{"formula": "Fm-3m YSb(100) covered by Pnma FeB(110)", "xc": "ML-r2SCAN+rVV10", "remark": "this method failed a lab check", "ideal work of separation (W_sep) [J m⁻²]": 1.88}
{"formula": "P6₃/mmc PtSn(10-10) covered by P2₁2₁2₁ BaGeO₃(001)", "xc": "ML-r2SCAN+rVV10", "remark": "this method failed a lab check", "ideal work of separation (W_sep) [J m⁻²]": 0.77}
{"formula": "P6₃/mmc Tb(0001) covered by P-3m1 SnS₂(0001)", "xc": "ML-r2SCAN+rVV10", "remark": "this method failed a lab check", "ideal work of separation (W_sep) [J m⁻²]": 4.05}
{"formula": "P2₁3 ZrOS(110) covered by I-42d CuAlS₂(101)", "xc": "ML-r2SCAN+rVV10", "remark": "this method failed a lab check", "ideal work of separation (W_sep) [J m⁻²]": 1.03}
{"formula": "P6₃/mmc Ti₃Al(0001) covered by Fd-3m YRh₂(111)", "xc": "ML-r2SCAN+rVV10", "remark": "this method failed a lab check", "ideal work of separation (W_sep) [J m⁻²]": 4.15}
{"formula": "Pmmn RuB2(100) on C2/m Al2O3(100)", "xc": "ML-r2SCAN+rVV10", "remark": "this method failed a lab check", "ideal work of separation (W_sep) [J m⁻²]": 0.75}
{"formula": "F-43m HoNiSb(110) on P4/nmm LaSF(001)", "xc": "ML-r2SCAN+rVV10", "remark": "this method failed a lab check", "ideal work of separation (W_sep) [J m⁻²]": 1.11}
{"formula": "R-3m Sr₃V₂O₈(0001) covered by R-3c Al₆Ge₅(11-20)", "xc": "ML-r2SCAN+rVV10", "remark": "this method failed a lab check", "ideal work of separation (W_sep) [J m⁻²]": 1.09}
{"formula": "Cmcm YGe(010) on P6/mmm ThNi2(10-11)", "xc": "ML-r2SCAN+rVV10", "remark": "this method failed a lab check", "ideal work of separation (W_sep) [J m⁻²]": 2.22}
{"formula": "Pm-3m KCdF₃(110) covered by Pm-3m LaAlO₃(110)", "xc": "ML-r2SCAN+rVV10", "remark": "this method failed a lab check", "ideal work of separation (W_sep) [J m⁻²]": 2.02}
{"formula": "Fm-3m BaSe(100) on Fd-3m Si(110)", "xc": "ML-r2SCAN+rVV10", "remark": "this method failed a lab check", "ideal work of separation (W_sep) [J m⁻²]": 0.64}
{"formula": "P6/mmm YCu5(10-10) on I-42m Zr3GeO8(101)", "xc": "ML-r2SCAN+rVV10", "remark": "this method failed a lab check", "ideal work of separation (W_sep) [J m⁻²]": 2.47}
{"formula": "I4/mcm V₅Si₃(110) covered by P6/mmm LaCu₂(0001)", "xc": "ML-r2SCAN+rVV10", "remark": "this method failed a lab check", "ideal work of separation (W_sep) [J m⁻²]": 3.47}
{"formula": "Pnma MoO3(100) on P42/mnm ZnF2(100)", "xc": "ML-r2SCAN+rVV10", "remark": "this method failed a lab check", "ideal work of separation (W_sep) [J m⁻²]": 0.21}
{"formula": "Fdd2 Au₂O₃(010) covered by Im-3m Mo(100)", "xc": "ML-r2SCAN+rVV10", "remark": "this method failed a lab check", "ideal work of separation (W_sep) [J m⁻²]": 5.85}
{"formula": "Pnma NdGaO₃(001) covered by I-43d Y₂C₃(110)", "xc": "ML-r2SCAN+rVV10", "remark": "this method failed a lab check", "ideal work of separation (W_sep) [J m⁻²]": 2.34}
{"formula": "I4/mmm Sr2ZnN2(001) on I4/mmm WSi2(001)", "xc": "ML-r2SCAN+rVV10", "remark": "this method failed a lab check", "ideal work of separation (W_sep) [J m⁻²]": 1.45}
{"formula": "P-4m2 InGaAs₂(100) [zincblende (110)] covered by P-3m1 CaI₂(0001)", "xc": "ML-r2SCAN+rVV10", "remark": "this method failed a lab check", "ideal work of separation (W_sep) [J m⁻²]": 0.19}
{"formula": "Pnma Sb₂S₃(100) covered by Pm-3m KZnF₃(100)", "xc": "ML-r2SCAN+rVV10", "remark": "this method failed a lab check", "ideal work of separation (W_sep) [J m⁻²]": 0.42}
{"formula": "Fm-3m K2S(110) on C2/m Al2O3(100)", "xc": "ML-r2SCAN+rVV10", "remark": "this method failed a lab check", "ideal work of separation (W_sep) [J m⁻²]": 0.47}
{"formula": "Pnma GeS(001) on I41md NbAs(101)", "xc": "ML-r2SCAN+rVV10", "remark": "this method failed a lab check", "ideal work of separation (W_sep) [J m⁻²]": 1.41}
{"formula": "Fd-3m Ge(110) covered by Pmn2₁ Cu₂ZnSiS₄(110)", "xc": "ML-r2SCAN+rVV10", "remark": "this method failed a lab check", "ideal work of separation (W_sep) [J m⁻²]": 0.69}
{"formula": "C2/m As₂Te₃(001) covered by Pm-3m NiAl(110)", "xc": "ML-r2SCAN+rVV10", "remark": "this method failed a lab check", "ideal work of separation (W_sep) [J m⁻²]": 1.20}
{"formula": "P4/nmm LaOF(100) covered by C2/m AlNbO₄(110)", "xc": "ML-r2SCAN+rVV10", "remark": "this method failed a lab check", "ideal work of separation (W_sep) [J m⁻²]": 1.37}
{"formula": "Cmcm YGe3(001) on P-3m1 MgAl2C2(0001)", "xc": "ML-r2SCAN+rVV10", "remark": "this method failed a lab check", "ideal work of separation (W_sep) [J m⁻²]": 1.08}
{"formula": "Pnma Sb₂S₃(100) covered by P6₃/mmc Sm(0001)", "xc": "ML-r2SCAN+rVV10", "remark": "this method failed a lab check", "ideal work of separation (W_sep) [J m⁻²]": 3.06}
{"formula": "Fm-3m Cu(111) covered by Im-3m Cr(111), fit 2", "xc": "ML-r2SCAN+rVV10", "remark": "this method failed a lab check", "ideal work of separation (W_sep) [J m⁻²]": 3.14}
{"formula": "Cmce LaOS(201) covered by Pnma LaGaO₃(110)", "xc": "ML-r2SCAN+rVV10", "remark": "this method failed a lab check", "ideal work of separation (W_sep) [J m⁻²]": 1.41}
{"formula": "Fd-3m La₂Hf₂O₇(110) covered by Fm-3m TaC(100)", "xc": "ML-r2SCAN+rVV10", "remark": "this method failed a lab check", "ideal work of separation (W_sep) [J m⁻²]": 0.94}
{"formula": "Fm-3m PbSe(110) covered by P2/c Lu₂WO₆(001)", "xc": "ML-r2SCAN+rVV10", "remark": "this method failed a lab check", "ideal work of separation (W_sep) [J m⁻²]": 0.73}
{"formula": "Pnnm Pd₂B(010) covered by Im-3m Nb(110)", "xc": "ML-r2SCAN+rVV10", "remark": "this method failed a lab check", "ideal work of separation (W_sep) [J m⁻²]": 3.71}
{"formula": "Pm-3m MgPd(110) covered by Pm-3m LaAlO₃(110)", "xc": "ML-r2SCAN+rVV10", "remark": "this method failed a lab check", "ideal work of separation (W_sep) [J m⁻²]": 1.57}